Machine-learning estimates, not calculations

Crystal & Theory & Remark & Separation work [J/m^2] \\
\hline
Ce(111) on a HfSiO$_4$(101) substrate & surrogate r2SCAN+rVV10 & this method failed a lab check: a work of adhesion's change between two substrates & 2.08 \\